Co$_{2}$Cs$_{5}$H$_{16}$Rb$_{5}$ (space group #15) by ML-r²SCAN -> hole effective mass m$_{h}$* 45 mₑ
Cs2Y2USe6 (space group C2/m) by ML-r²SCAN -> r2SCAN high-frequency relative permittivity 4.9
a-SiO$_{2}$/a-HfO$_{2}$ interface with Po–Y oxide interlayer (cation ratio 75:25) by ML-r²SCAN (remark: a learned potential made the glass; this method failed a lab check; the HfO2 is largely crystalline) -> ΔV$_{T}$ -0.78 V
Al$_{14}$CaIr$_{7}$Pb$_{7}$Re$_{14}$ (space group #6) by ML-r²SCAN -> ω$_{p}$ 2.0 eV
AlInN$_{2}$ (space group #122), Cr atom occupying an In lattice site by ML-r2SCAN with HSE06 band edges (remark: further charges may be stable) -> acceptor level (0/−) above E$_{v}$ 2.7 eV
MgSn$_{2}$Sr (space group #123) by ML-r²SCAN -> ω$_{p}$ 6.1 eV
ThLi2P2 (space group P-3m1), at 300 K by ML-r²SCAN -> lattice thermal conductivity without isotope scattering 8 W/m·K
UTl2SiS2O14 (space group P-1) by ML-PBE0 (remark: without LO-TO splitting) -> highest Γ-point phonon frequency 1262 1/cm
BiF3 (space group R-3) by ML-r2SCAN+D4 (remark: without LO-TO splitting) -> highest Γ-point phonon frequency 453 1/cm
CaPt$_{3}$Y$_{4}$ (space group #140) by ML-r²SCAN -> elastic shear modulus 19 GPa
Al$_{5}$CuRh$_{10}$Zn$_{4}$ (space group #166) by ML-r²SCAN -> heat of formation -0.8 eV atom⁻¹
P6$_{3}$/mcm Ti$_{5}$Si$_{3}$ (10$\bar{1}$0)/Fm$\bar{3}$m CaF$_{2}$ (111) stack by ML-r2SCAN+rVV10 (remark: this method failed a lab check) -> work of separation W$_{sep}$ 1.0 J m⁻²